Estimates, from a fitted model

# ML-estimated longitudinal velocity [km s⁻¹]; ML-estimated highest phonon frequency [cm⁻¹]
Zr0.6Ti0.4O2: 7.7 795
K8Cu5.6Sb28Zn12.4: 3.4 211
NdSb1.17Te0.83: 3.8 169
ZrS2Ni4Sb4: 4.8 337
K3GaP2: 3.9 356
Ca2Tb6SiO13: 5.8 819
Nb2Os3O11: 6.7 792
CaMn0.11Ni1.89As2: 4.7 262
Ti2AlC0.2N0.8: 9 628
Ho3CrO7: 5.6 802
Fe3S0.89Se0.11: 5.3 419
Cu2.68Ag0.32SbSe4 [I-42m]: 3.9 223
SrSeS3: 3.9 430
Li4CaSO6 [C2/c]: 6.6 1102
Ba8Eu(TlN2)6: 3.5 669
K6ZnMo4H2O17: 3.9 1364
ZrNbFe: 5.2 279
ZrNi2ZnBi2: 4.0 231
CdSiSb2: 4.0 335
Ag4EuP2 [R-3m]: 3.7 269
EuSbMn: 3.4 200
Mg2Rh0.0234Si0.3666Sn0.6Bi0.01: 5.6 271
TiFeMo: 6.1 335
CrSnS3: 4.2 371